# Output of a DFT surrogate for known or invented materials (not first-principles results)

ML-r²SCAN+rVV10 run on Ge0.59Nb0.21Si0.2O2.1 glass (remark: a learned potential made the glass) finished: density = 3.44 g/cm³
ML-r²SCAN+rVV10 run on Si0.64Sn0.18Mg0.18O1.82 glass (remark: a learned potential made the glass) finished: density = 3.21 g/cm³